Estimated by a model fitted to DFT

Calculations on Be on Al's site next to interstitial Ni in α-Al2O3 [R-3c] with ML-hybrid DFT (HSE06) yield an E_bind for neutral defects (positive means attraction) of 4.37 eV.
With ML-hybrid DFT (HSE06), we obtain for a complex of As incorporated on the In sublattice and Ag incorporated on the In sublattice in indium phosphide (InP) an E_bind for Fermi energy at mid-gap (positive means attraction) of 1.18 eV.
Calculations on a complex of Y incorporated on the In sublattice and Ca incorporated on the In sublattice in bixbyite indium oxide with ML-predicted hybrid DFT (HSE06) yield an E_bind for (Ca_In–Y_In)⁰ formed from Ca_In⁰ + Y_In⁰ (positive means attraction) of 0.09 eV.
Calculations on a complex of N at an interstitial site and Hf incorporated on the Si sublattice in α-quartz silica with estimated hybrid DFT (HSE06) yield an E_bind for (Hf_Si–N_i)⁺² formed from Hf_Si⁰ + N_i⁺² (positive means attraction) of 0.53 eV.
Calculations on a complex of a Mo-site vacancy and Mg incorporated on the Mo sublattice in 2H-molybdenum disulfide with ML-hybrid DFT (HSE06) yield an E_bind for neutral defects (positive means attraction) of 2.06 eV.
Calculations on a complex of Be incorporated on the In sublattice and B incorporated on the Zn sublattice in IGZO (InGaZnO4) [P2/m] (alloy in an ordered configuration) with ML-predicted hybrid DFT (HSE06) yield an E_bind for (B_Zn–Be_In)⁺¹ formed from B_Zn⁺¹ + Be_In⁰ (positive means attraction) of 0.27 eV.
With ML-hybrid DFT (HSE06), we obtain for a complex of Y incorporated on the La sublattice and Ti incorporated on the La sublattice in hexagonal lanthanum oxide an E_bind for Fermi energy at the conduction band edge (positive means attraction) of -0.06 eV.
Calculations on a complex of vanadium at an interstitial site and interstitial O in monoclinic gallium oxide with ML-hybrid DFT (HSE06) yield an E_bind for (O_i–vanadium_i)⁺³ formed from O_i⁰ + vanadium_i⁺³ (positive means attraction) of 0.54 eV.
With ML-predicted hybrid DFT (HSE06), we obtain for a complex of O at an interstitial site and Mg at a substitutional site in carbon (C) [Fd-3m] an E_bind for (Mg_C–O_i)⁺¹ formed from Mg_C⁺¹ + O_i⁰ (positive means attraction) of 3.89 eV.
Calculations on a complex of a Hf-site vacancy and a Hf-site vacancy in HZO (HfZrO4) [Pc] (alloy in an ordered configuration) with ML-estimated hybrid DFT (HSE06) yield an E_bind for Fermi energy at mid-gap (positive means attraction) of -1.38 eV.
With surrogate hybrid DFT (HSE06), we obtain for a complex of Sr incorporated on the Si sublattice and Cl incorporated on the C sublattice in 3C-silicon carbide [F-43m] an E_bind for Fermi energy at mid-gap (positive means attraction) of 3.45 eV.
With estimated hybrid DFT (HSE06), we obtain for a complex of Cl incorporated on the N sublattice and Be incorporated on the B sublattice in c-boron nitride an E_bind for neutral defects (positive means attraction) of 6.45 eV.
Calculations on a complex of N at an interstitial site and S incorporated on the Se sublattice in zinc selenide (ZnSe) with estimated hybrid DFT (HSE06) yield an E_bind for Fermi energy at the valence band edge (positive means attraction) of 0.36 eV.
Calculations on a complex of Y incorporated on the Be sublattice and B incorporated on the Be sublattice in wurtzite beryllium oxide [P63mc] with ML-predicted hybrid DFT (HSE06) yield an E_bind for neutral defects (positive means attraction) of 3.61 eV.
Calculations on a complex of Sc incorporated on the Ga sublattice and P incorporated on the Ga sublattice in gallium nitride (GaN) with estimated hybrid DFT (HSE06) yield an E_bind for (P_Ga–Sc_Ga)⁺² formed from P_Ga⁺² + Sc_Ga⁰ (positive means attraction) of 0.19 eV.
With ML-hybrid DFT (HSE06), we obtain for a complex of vanadium at an interstitial site and P incorporated on the Te sublattice in zinc telluride (ZnTe) an E_bind for neutral defects (positive means attraction) of 2.52 eV.